According to ML-HSE06, Mg2Sb4SiBr8 in P3, #143 has a predicted bandgap of 1.54 eV.

At the ML-r2SCAN level, a (11-2) slab of lanthanum thorium protactinium sulfide La2Th6PaS10 in C2/m, #12 shows a r2SCAN-calculated hydrogen adsorption energy ΔE_H of -0.57 eV.

At the ML-r2SCAN+rVV10 level, tetragonal YSi2(001) on top of orthorhombic InPO4(010) (remark: this method failed a lab check) shows a work of separation W_sep of 1.41 J m⁻².

At the ML-r2SCAN+rVV10 level, single-layer Bi2Te3 supported on ZrC(100) shows an unrelaxed work of separation W_sep of 0.51 J m⁻².